Machine-learning estimates, not calculations

surrogate r²SCAN predicts that Sr interstitial migration in Cu2O (space group #224) (cuprite, q=+2) has a migration barrier of 0.44 eV.